P4/mcc NbTe4(100) on I-42d ZnSnP2(100) by ML-r²SCAN+rVV10 with HSE06 band edges (remark: this method failed a lab check) -> n-type Schottky barrier height 0.9 eV
Hf2Mn3Ru (space group R-3m, rhombohedral) by ML-r²SCAN -> bulk elastic modulus 123 GPa
MgSe/In0.9375Al0.0625As0.875Sb0.125 heterojunction on a (110) GaSb substrate by ML-HSE06 + SOC (remark: this method failed a lab check) -> conduction band step from MgSe to In0.9375Al0.0625As0.875Sb0.125 -1.1 eV
Al0.3125Ga0.6875N/In0.0625Al0.375Ga0.5625N heterojunction on a (0001) GaN substrate by ML-HSE06 + SOC (remark: this method failed a lab check) -> valence band step from In0.0625Al0.375Ga0.5625N to Al0.3125Ga0.6875N 0.0 eV
aluminum hafnium scandium oxide glass (Al0.46Hf0.3Sc0.24O1.65) by ML-r²SCAN+rVV10 (remark: a learned potential made the glass) -> formation energy -3.5 eV/atom
La0.5Bi0.5Al0.5Lu0.5O3/PbTiO3 on NdGaO3(001) by an ML model of a dielectric-dependent hybrid + SOC (remark: this method failed a lab check) -> conduction band step from La0.5Bi0.5Al0.5Lu0.5O3 to PbTiO3 -1.1 eV
Ti7Sn16GeO32 (space group I222), interstitial Sn by ML-DD-RSH-CAM (remark: further charges may be stable) -> (0/+1) donor level above the valence band 1.9 eV
Ca4Ti2Mo3O11 (space group Amm2, orthorhombic) by ML-r²SCAN -> predicted energy band gap 0.4 eV